Values estimated by a neural network for known or invented materials (not simulated directly)

When V4N3 (space group Cmmm) is calculated with ML-GGA-PBEsol, the ρ(300 K) is 36.0 uOhm cm.

When Hf2MgN (space group R-3m) is calculated with ML-r²SCAN, the ρ(300 K) is 30.2 uOhm cm.

When Nb9ZnB6C4 (space group P4mm) is calculated with ML-GGA-PBEsol, the ρ(300 K) is 30.3 uOhm cm.

We ran ML-GGA-PBEsol on MgScGe2Ir4 (space group R3c) and found that its ρ(300 K) is 23.0 uOhm cm.

When Ni4Zn3Si (space group P4/mmm) is calculated with ML-GGA-PBEsol, the ρ(300 K) is 8.7 uOhm cm.

We ran ML-r²SCAN on Zr5Ge2As2 (space group Cmce) and found that its ρ(300 K) is 71 uOhm cm.

We ran ML-PBEsol with spin–orbit coupling on Ti2N (space group P-3m1) and found that its ρ(300 K) is 37.3 uOhm cm.

When Sr3GaFe3 (space group P63/m) is calculated with ML-GGA-PBEsol, the ρ(300 K) is 109 uOhm cm.